None of the values below was calculated or measured; each is a machine-learned estimate of what the named method would yield. Some random noise has been added.

The pair binding energy (neutral charge states, negative if unbound) for an interstitial Nb atom adjacent to the S-on-Si substitution in Si (Fd-3m), according to estimated HSE06, is about 1.20 eV.
If estimated r2SCAN+rVV10 is used for the Ta(110)/Sr-ended SrHfO3(101) (orthorhombic perovskite structure) interface with Zr at a coverage of 0.56 ML (remark: this method failed a lab check: a work of adhesion's change between two substrates), the resulting relaxed work of adhesion is 1.8 J/m2.
Method: estimated HSE06; property: defect binding energy (pair and separate parts all uncharged, positive means bound); structure: Cd at a site normally held by Sc and the V_O defect side by side in Sc2O3; value: about 4.23 eV.
In the case of α-Al2O3 in which the Al vacancy has captured the S_i defect, the binding energy (energy released when two neutral defects form a neutral pair) from estimated HSE06 is 8.53 eV.
When the W(110)/B-ended aluminium diboride-type ScB2(11-21) stack with 0.17 ML of N between the layers (remark: not checked against measurements) is treated with estimated r2SCAN, the impurity-modified work of separation is about 4.1 J/m2.
Estimated HSE06 puts the interstitial binding energy (relative to the existing neutral cluster and a distant neutral interstitial, positive if bound) for germanium containing an extra Na atom between lattice sites attached to the vacancy-dopant cluster Be4V at 2.6 eV.
[estimated r2SCAN] The interface segregation energy (lowest-energy interface site minus semiconductor bulk site) for the Bi_Si substitutional defect at the junction of NbCo2Ga and Si(001) (remark: an idealized interface) is -1.9 eV.
